Machine-learning estimates for possibly hypothetical materials (not first-principles results).

When Si$_{0.73}$Al$_{0.23}$La$_{0.04}$O$_{1.86}$ glass is calculated with an ML model of a learned potential, the density ρ is 2.46 g/cc.

When Te$_{0.75}$Si$_{0.14}$Ge$_{0.07}$As$_{0.04}$ glass is calculated with an ML model of a learned potential, the density ρ is 4.97 g/cc.

We ran an ML model of a learned potential on Te$_{0.82}$Ga$_{0.09}$Ge$_{0.05}$Sb$_{0.04}$ glass and found that its density ρ is 5.62 g/cc.

We ran an ML model of a learned potential on S$_{0.71}$As$_{0.29}$ glass and found that its density ρ is 2.69 g/cc.